Properties predicted by machine learning (not simulated directly):

With an ML model of a learned potential, we obtain for amorphous Si₀.₇Ti₀.₃O₁.₁₂₈N₀.₅₈₁ a density (d) of 2.98 g/cc.
Calculations on La2Ag6AuNi (C2/m) with ML-r2SCAN meta-GGA yield a Drude plasma energy ħΩ_p of 3.33 eV.
With ML-r²SCAN+rVV10 on a learned potential's paths, we obtain for Te interstitial migration in GeTe₂Th₃ (P4/mmm, no. 123) (path: the easiest) a migration energy ΔEm of 0.61 eV.
With ML-RPBE, we obtain for the (101) surface of ScCr2Zn2 (Pmmn) a RPBE ΔE_ads(*O) of -2.22 eV.
Calculations on Ga interstitial migration in Ga₃La₂Si (Fmmm, no. 69) (path: the easiest) with ML-r²SCAN on a learned potential's paths yield a migration energy ΔEm of 0.53 eV.
With ML-r²SCAN+rVV10 with HSE06 band edges, we obtain for Rh (001) deposited on Li-terminated γ-LiAlO2-type LiAlO₂ (101) a barrier height ΦBn of 2.84 eV.
With ML-r2SCAN meta-GGA, we obtain for BaBi6O4(BrO4)4 (P-1) a B0 of 43.7 GPa.
Calculations on amorphous 61.3SiO₂–28La₂O₃–5.3Y₂O₃–5.3SrO (mol%) with ML-r2SCAN meta-GGA (remark: a learned potential made the glass) yield a formation energy per atom of -3.40 eV per atom.
Calculations on the β-Al₀.₂₅In₀.₂₅Ga₁.₅O₃–β-AlIn₀.₂₅Ga₀.₇₅O₃ heterointerface (substrate: β-Al₀.₂₅Ga₁.₇₅O₃(010)) with an ML model of a dielectric-dependent hybrid + spin-orbit coupling (remark: this method failed a lab check) yield an Ev(β-Al₀.₂₅In₀.₂₅Ga₁.₅O₃) - Ev(β-AlIn₀.₂₅Ga₀.₇₅O₃) of 0.10 eV.
With ML-r²SCANh, we obtain for Ce₂Ga₃Na₈P₁₀Rb (Pnma, no. 62) an εs of 14.8.
Calculations on Au5Sn on 4H-SiC(000-1) with ML-r2SCAN meta-GGA yield an energy per unit interface area of 1.13 J/m^2.
Calculations on BaGe₆N₈ (Imm2, no. 44) with ML-HSE06 hybrid DFT yield a high-frequency relative permittivity of 4.82.
With ML-r²SCAN with HSE06 band edges, we obtain for B_Si in BaO₉Si₄ (P6̄c2, no. 188) (optimal growth conditions for forming the defect) (remark: further charges may be stable) a defect formation energy with EF halfway between the VBM and CBM of 0.40 eV.
With ML-r²SCAN+U, we obtain for Cr₁₂Ni₈O₄₈Rb₅Tl₃ (P1, no. 1) a modulus of rigidity (G) of 27.1 GPa.
With ML-r2SCAN meta-GGA, we obtain for the (0001) surface of Co2Ge (P-3m1) an E_vac − EF of 4.42 eV.
Calculations on CdS₄Tb₂(101) (Pnma, no. 62) (from the bulk band edges) with ML-r²SCAN+rVV10 (remark: 4f levels left out) yield an ionization energy of 6.25 eV.
With ML-HSE06+D3, we obtain for S₁₅Sn₁₆Te (Cm, no. 8) a formation enthalpy of -0.41 eV per atom.
With ML-r2SCAN meta-GGA, we obtain for Pd₉SrZn₂ (P4/mmm, no. 123) a Drude plasma energy ħΩ_p of 4.15 eV.
Calculations on amorphous Sb41Si38Zr21 oxide with ML-r²SCAN with HSE06's shift (remark: a learned potential made the glass; this method failed a lab check) yield a predicted band gap energy by the Tauc method of 4.25 eV.
With ML-HSE06 hybrid DFT, we obtain for Pa₂O₅ (protactinium pentoxide) (Pmc2₁, no. 26) a high-frequency relative permittivity of 4.89.
With ML-HSE06 hybrid DFT, we obtain for Mn₂MoO₆Tc (C2/c, no. 15) a high-frequency relative permittivity of 5.95.
Calculations on Au₁₃Mg₄Pd₁₃ (Imm2, no. 44) with ML-r2SCAN meta-GGA yield a B0 of 152 GPa.
With ML-r2SCAN meta-GGA, we obtain for CuGaMo₂Sc₂Si (P4₁, no. 76) a predicted band gap Eg of 0.00 eV.
Calculations on the (001) surface of La2Pt3Bi (I41/amd) with ML-r2SCAN meta-GGA yield an E_vac − EF of 3.82 eV.